At room temperature the ML-estimated direct gap of Ba3GeTe4 is approximately 1.82 eV.
At room temperature the ML-estimated direct gap of AlP0.97Bi0.03 is approximately 0.94 eV.